Estimates from a network trained on simulations for real and hypothetical materials.

Sm3SnAl5O14 (Cmm2) / ML-r2SCAN shifted to the HSE06 gap / ideal solar cell efficiency η (thickness L = 0.5 μm, direct absorption): 0.0 %
Cs₃ZnCl₅ (I4/mcm) / ML-r2SCAN+rVV10 shifted to the HSE06 gap / ideal solar cell efficiency η (thickness L = 0.5 μm, direct absorption): 0.0 %
AlVSiBO6 (C2) / ML-r2SCAN+U shifted to the HSE06 gap / ideal solar cell efficiency η (thickness L = 0.5 μm, direct absorption): 0.0 %
K10O3I4 (I4/mmm) / ML-r2SCAN+rVV10 shifted to the HSE06 gap / ideal solar cell efficiency η (thickness L = 0.5 μm, direct absorption): 11.5 %
Mg₂FeCuBr₈ (C2/c) / ML-r2SCAN+U+rVV10 shifted to the HSE06 gap / ideal solar cell efficiency η (thickness L = 0.5 μm, direct absorption): 26.8 %
NaLiCaBr₄ (Imma) / ML-r2SCAN+rVV10 shifted to the HSE06 gap / ideal solar cell efficiency η (thickness L = 0.5 μm, direct absorption): 0.0 %
SrGeN₂ (P2₁/c) / ML-r2SCAN shifted to the HSE06 gap / ideal solar cell efficiency η (thickness L = 0.5 μm, direct absorption): 0.7 %
Rb₃AsTeS₃ (Pnma) / ML-r2SCAN shifted to the HSE06 gap with spin–orbit coupling / ideal solar cell efficiency η (thickness L = 0.5 μm, direct absorption): 10.0 %
V₃Cr₃GaSe₉S₂ (Ama2) / ML-r2SCAN+rVV10 shifted to the HSE06 gap / ideal solar cell efficiency η (thickness L = 0.5 μm, direct absorption): 27.9 %
BaTmFeO4 (I4mm) / ML-r2SCAN+U shifted to the HSE06 gap / ideal solar cell efficiency η (thickness L = 0.5 μm, direct absorption): 0.4 %
Mo(SO4)S (P4/nmm) / ML-r2SCAN+U shifted to the HSE06 gap / ideal solar cell efficiency η (thickness L = 0.5 μm, direct absorption): 17.1 %
K7Hg4TlTe4 (P3) / ML-r2SCAN+rVV10 shifted to the HSE06 gap / ideal solar cell efficiency η (thickness L = 0.5 μm, direct absorption): 21.8 %